Values estimated by a neural network:

Q: What does ML-HSE06 + spin-orbit coupling give for GaP/GaAs₀.₅P₀.₅, coherently strained to (110)-oriented GaAs₀.₆₂₅P₀.₃₇₅ (remark: this method failed a lab check)?
A: The valence band lineup (GaP measured from GaAs₀.₅P₀.₅) is -0.18 eV.

Q: What does ML-HSE06 + spin-orbit coupling give for GaP/In₀.₉₃₇₅Al₀.₀₆₂₅P, coherently strained to (001)-oriented GaP (remark: this method failed a lab check)?
A: The valence band lineup (GaP measured from In₀.₉₃₇₅Al₀.₀₆₂₅P) is -0.34 eV.

Q: What does ML-HSE06 + spin-orbit coupling give for In₀.₁₈₇₅Al₀.₂₅Ga₀.₅₆₂₅As/In₀.₁₂₅Al₀.₈₇₅As₀.₅₆₂₅Sb₀.₄₃₇₅, coherently strained to (001)-oriented AlAs (remark: this method failed a lab check)?
A: The valence band lineup (In₀.₁₈₇₅Al₀.₂₅Ga₀.₅₆₂₅As measured from In₀.₁₂₅Al₀.₈₇₅As₀.₅₆₂₅Sb₀.₄₃₇₅) is -0.33 eV.

Task: estimate the ML-HSE06 + spin-orbit coupling result for In0.75Al0.25As0.875Sb0.125/ZnTe on GaSb(110) (remark: this method failed a lab check).
Answer: valence band lineup (In₀.₇₅Al₀.₂₅As₀.₈₇₅Sb₀.₁₂₅ measured from ZnTe) 0.18 eV

Q: What does ML-HSE06 + spin-orbit coupling give for GaAs₀.₅₆₂₅Sb₀.₄₃₇₅/AlAs₀.₂₅Sb₀.₇₅, coherently strained to (001)-oriented Al₀.₅Ga₀.₅As (remark: this method failed a lab check)?
A: The valence band lineup (GaAs₀.₅₆₂₅Sb₀.₄₃₇₅ measured from AlAs₀.₂₅Sb₀.₇₅) is 0.11 eV.

Q: What does ML-HSE06 + spin-orbit coupling give for GaAs/GaAs0.125Sb0.875 on InP(001) (remark: this method failed a lab check)?
A: The valence band lineup (GaAs measured from GaAs₀.₁₂₅Sb₀.₈₇₅) is -0.57 eV.

Q: What does ML-HSE06 + spin-orbit coupling give for Zn/Si₀.₁₈₇₅Ge₀.₈₁₂₅, coherently strained to (110)-oriented Zn₀.₄₃₇₅Mg₀.₅₆₂₅S (remark: this method failed a lab check)?
A: The valence band lineup (Zn measured from Si₀.₁₈₇₅Ge₀.₈₁₂₅) is -0.69 eV.

Q: What does ML-HSE06 + spin-orbit coupling give for In₀.₂₅Al₀.₇₅As/In₀.₂₅Al₀.₁₂₅Ga₀.₆₂₅As₀.₅Sb₀.₅, coherently strained to (110)-oriented GaAs (remark: this method failed a lab check)?
A: The valence band lineup (In₀.₂₅Al₀.₇₅As measured from In₀.₂₅Al₀.₁₂₅Ga₀.₆₂₅As₀.₅Sb₀.₅) is -1.02 eV.

Task: estimate the ML-HSE06 + spin-orbit coupling result for GaAs₀.₃₁₂₅Sb₀.₆₈₇₅/GaAs₀.₄₃₇₅P₀.₅₆₂₅, coherently strained to (110)-oriented InP (remark: this method failed a lab check).
Answer: valence band lineup (GaAs₀.₃₁₂₅Sb₀.₆₈₇₅ measured from GaAs₀.₄₃₇₅P₀.₅₆₂₅) 0.59 eV

Q: What does ML-HSE06 + spin-orbit coupling give for In₀.₄₃₇₅Al₀.₅₆₂₅As/GaAs₀.₇₅P₀.₂₅, coherently strained to (001)-oriented GaAs (remark: this method failed a lab check)?
A: The valence band lineup (In₀.₄₃₇₅Al₀.₅₆₂₅As measured from GaAs₀.₇₅P₀.₂₅) is -0.09 eV.

Q: What does ML-HSE06 + spin-orbit coupling give for In₀.₉₃₇₅Ga₀.₀₆₂₅As₀.₉₃₇₅P₀.₀₆₂₅/AlAs, coherently strained to (001)-oriented InP (remark: this method failed a lab check)?
A: The valence band lineup (In₀.₉₃₇₅Ga₀.₀₆₂₅As₀.₉₃₇₅P₀.₀₆₂₅ measured from AlAs) is 0.49 eV.

Task: estimate the ML-HSE06 + spin-orbit coupling result for GaAs/Al₀.₆₈₇₅Ga₀.₃₁₂₅P, coherently strained to (001)-oriented In₀.₁₂₅Ga₀.₈₇₅As (remark: this method failed a lab check).
Answer: valence band lineup (GaAs measured from Al₀.₆₈₇₅Ga₀.₃₁₂₅P) 0.67 eV